Learned estimates of DFT results for materials that may not exist (not simulated directly)

We ran ML-r2SCAN+rVV10 on Cmcm SrSn(010) on P42/mmc LiS(101) (remark: this method failed a lab check) and found that its work of separation is 1.11 J/m².